Machine-learning estimates, not calculations

Compound & Functional & Remark & Work of separation [J m⁻²] \\
\hline
rock salt-type HfN (110)/CuZn (110) interface & ML-estimated r2SCAN+rVV10 & this method has passed no lab check, and failed one on pairs that react & 2.8 \\
C49 ZrSi$_2$ (010) on pyroxene-type BiGaO$_3$ (100) & ML-estimated r2SCAN+rVV10 & this method failed a lab check: work of separation & 2.7 \\
cubic antiperovskite Ca$_3$PN (110) on tetragonal CuAlS$_2$ (101) & ML-estimated r2SCAN+rVV10 & - & 0.9 \\
orthorhombic Mo$_2$C (010) on chalcopyrite CaGeN$_2$ (100) & ML-estimated r2SCAN+rVV10 & this method failed a lab check: work of separation & 3.3 \\
fcc Rh (111) on cubic PtAl (111) & ML-estimated r2SCAN+rVV10 & - & 4.2 \\
CsCl-type YbIn (111) on hexagonal BeO (10-10) & ML-estimated r2SCAN+rVV10 & this method failed a lab check: work of separation & 1.3 \\
P63/mmc Nb2AlC(0001) on P4/mmm TaRu(110) & ML-estimated r2SCAN+rVV10 & - & 5.3 \\
orthorhombic Ba$_2$ZnBi$_2$ (010) on cubic Rb$_2$TeCl$_6$ (100) & ML-estimated r2SCAN+rVV10 & - & 0.3 \\